ML-DFT-r2SCAN gives the Ga_Ge–Ge_Ga double antisite in Nb3Ga2Ge4 (space group C2/m, monoclinic) (charge: 0) an energy to exchange two nearby atoms of 0.1 eV.
ML-r2SCAN and r2SCAN+rVV10 gives CaSnSb2S6 (space group C2/c) an electronic permittivity of 7.9.